Learned estimates of DFT results for possibly hypothetical materials (not simulated directly)

ML-r2SCAN run on La3BiO3 (C2/m), (100) surface finished: ionization energy = 2.30 eV
ML-r²SCAN+rVV10 run on Rb2AgTaSe4 (P-31m), (10-10) surface finished: ionization energy = 4.42 eV